Output of a DFT surrogate for materials that may not exist (not simulated directly):

At the ML-r2SCAN+rVV10 level, P6_3/mmc Hf(0001) deposited on P-43m Cu3VS4(110) (remark: this method failed a lab check) shows a separation work of 2.8 J m⁻².
At the ML-r2SCAN+rVV10 level, Fm-3m Li2S(111) deposited on F-43m InP(111)B (remark: this method failed a lab check) shows a separation work of 0.8 J m⁻².
According to ML-r2SCAN+rVV10, I4/mmm SnF4(001) deposited on Fd-3m Si(100), fit 3 (remark: this method failed a lab check) has a separation work of 1.4 J m⁻².
At the ML-r2SCAN+rVV10 level, Im-3m Ta(110) on Pm-3m Mg3NF3(100) (remark: this method failed a lab check) shows a separation work of 1.3 J m⁻².
At the ML-r2SCAN+rVV10 level, C2/c Cu6Sn5(110) deposited on Pm-3m VIr3(111) (remark: this method failed a lab check) shows a separation work of 3.2 J m⁻².
At the ML-r2SCAN+rVV10 level, R-3m KYS2(0001) deposited on R-3m Al4C3(0001) (remark: this method failed a lab check) shows a separation work of 0.2 J m⁻².
According to ML-r2SCAN+rVV10, R-3m PdCoO2(0001) deposited on Pna2_1 ZnGeN2(010) (remark: this method failed a lab check) has a separation work of 3.3 J m⁻².
According to ML-r2SCAN+rVV10, 6H SiC(0001)B on P6322 CaTa4O11(10-12) (remark: this method failed a lab check) has a separation work of 2.4 J m⁻².